Estimates, from a fitted model

# ML-estimated band-gap energy [electron-volts]; ML-estimated thermal conductivity [W/m·K]; ML-estimated shear modulus [GPa]; ML-estimated T_m [K]
NaSm(AsS3)2: 2.0 0.8 17 915
Ba0.95Ca0.05TiSi3O9: 4.4 2.6 60 1747
Se0.1Te0.9O2: 3.5 1.5 21 907
Mg0.98Ni0.02O: 6.5 32 130 2968
K2TeS2: 1.9 1.1 11 740
MgZnSiO4: 6.3 4.1 55 1796
MgTe4: 0.8 0.9 18 867
AlAgV2O7: 2.3 1.8 39 1191
Cs3TeClO4: 4.3 0.77 10 997
CaSrGeSe4: 2.4 1.0 18 1284
PrNbS4: 1.5 1.2 30 1566
Cu2Sn0.8Ge0.2S3: 1.2 2.2 27 1052
PbPO2Br: 3.5 0.9 20 881
K2Ga2Se5 (C2/c): 2.2 1.1 11 909
Ba0.85Ca0.15B6: 2.2 21 120 2633
Ba3Sb2Zn6.8Mn0.2: 0.76 2.6 26 1083